Rough figures, taken from calculations and perturbed at random.

What does approximate r2SCAN give for the complex binding energy (positive if bound) for B_Ga× + B_Ga• → (B_Ga–B_Ga)• of B on the Ga site complexed with B on the Ga site in hexagonal GaN? 0.66 eV.
The approximate HSE06 (VASP, unrelaxed) segregation energy relative to the bulk for an amorphous Ti₀.₆₂(Si,Ge)0.38 contact on Si₀.₅Ge₀.₅ (sample 3) with the Ge atom at site 3 of layer 1 (coordinated to 3 Ti, 1 Ge and 2 Si) replaced by In is -0.20 eV.
Estimated complex binding energy (positive if bound) for neutral defects for interstitial O complexed with W on the In site in ZnGaInO₄ (No. 10, alloy with ordered site occupancy) (remark: the host may rearrange around W_In–O_i(0)) (approximate HSE06): about 2.2 eV.
Modelling interstitial oxygen at the interface of germanium grown on (110)-oriented silicon (1.59×10¹⁴ atoms/cm²) with approximate r2SCAN, one finds that the segregation energy from bulk Ge is -1.57 eV.
Note that the approximate r2SCAN segregation energy from bulk In₀.₅Al₀.₅As for Zn incorporated on Al or In sites at the In₀.₅Al₀.₅As/InP(001) heterojunction interface (1.43×10¹⁴ atoms/cm²) is about -0.06 eV.
In the approximate HSE06 description of Si on the Ge site complexed with Sb on the Ge site in rutile GeO₂ (No. 136), the complex binding energy (positive if bound) for neutral defects is -0.1 eV.
